Note: every value here is a machine-learned estimate of the named method's result; none was calculated or measured. Some random noise has been added.

In the ML-estimated DFT-HSE06 description of a Ti$_\text{i}$-Mo$_\text{Ga}$ pair in CuAu-type In$_{0.5}$Ga$_{0.5}$As (alloy in an ordered configuration), the binding energy (positive if they attract) (between neutral defects) is about 1.4 eV.
The entry for Fe on Sn's site next to Se on O's site in rutile SnO2 (P42/mnm) records the ML-estimated DFT-HSE06 pair binding energy (neutral pair from neutral constituents, energy released on pairing) as about 1.69 eV.
In ML-estimated DFT-HSE06, the binding energy (positive if they attract) (between neutral defects) associated with a complex of Ag in an interstitial position and an Ag-for-Al substitution in rhombohedral lanthanum aluminium oxide (#167) is about 4.5 eV.
At the ML-estimated DFT-HSE06 level, the binding energy for neutral defects (positive if bound) for a vacancy on the O sublattice paired with an interstitial Cl atom in monoclinic ZrO2 is 7.0 eV.
For a defect pair of tantalum in an interstitial position and titanium in an interstitial position in 3C-silicon carbide (F4̄3m), the E_bind (neutral pair from neutral constituents, positive = bound) at the ML-estimated DFT-HSE06 level of theory is 2.8 eV.
Modelling a defect pair of gold at an interstitial site and manganese at an interstitial site in HfSiO4 (hafnium orthosilicate) (I4_1/amd, No. 141) with ML-estimated DFT-HSE06, one finds that the binding energy (positive if they attract) (between neutral defects) is 2.9 eV.
ML-estimated DFT-HSE06 | a nearest-neighbor Y_W–Re_W pair in tungstenite (WS2) (No. 194) | E_b for neutral defects (positive means attraction) | 0.7 eV
Question: For Fe substituting for Ga paired with the Pd interstitial in GaP, what is the binding energy of the complex (positive if bound) for neutral pair from neutral constituents in ML-estimated DFT-HSE06? Answer: about 1.0 eV.
The entry for the (Co_{i}–W_{i}) defect complex in CuAu-I ordered InGaAs2 (P-4m2, long-range-ordered alloy) records the ML-estimated DFT-HSE06 association energy (neutral defects, isolated defects minus complex) as 1.7 eV.
The entry for Tiᵢ–Liᵢ in cubic scandium sesquioxide (Ia3̄) records the ML-estimated DFT-HSE06 binding energy of the complex (energy released on pairing) for neutral pair from neutral constituents as 0.5 eV.
The binding energy (positive if they attract) (between neutral defects) obtained with ML-estimated DFT-HSE06 for the (Taᵢ + H(Se)) complex in zinc-blende ZnSe is 2.54 eV.
According to ML-estimated DFT-HSE06, the binding energy E_b (neutral pair from neutral constituents, positive = bound) for the N(i)–Re(Al) pair in rhombohedral perovskite LAO equals about 2.32 eV.
With the ML-estimated DFT-HSE06 functional, the association energy (neutral pair from neutral constituents, energy released on pairing) for a vacancy of Y next to Se on O's site in cubic Y2O3 (Ia-3) works out to 3.6 eV.
In the ML-estimated DFT-HSE06 description of Ti on Ga's site next to interstitial Al in InGaZnO4 (P2/m, an ordered alloy), the Eb (neutral pair from neutral constituents, positive means attraction) is -0.9 eV.
